Estimated by a model fitted to DFT

Q: What does ML-HSE06 give for Fe on Hf's site next to P on O's site in ferroelectric orthorhombic HfO2?
A: The reaction energy gain for Fe_Hf(-1) + P_O(+4) → Fe_Hf–P_O(+3) is 2.84 eV.